Surrogate-model predictions.

## Ca3V2 (space group P42/mnm)
ML-DFT (r2SCAN) results
largest phonon band gap: 18 cm^-1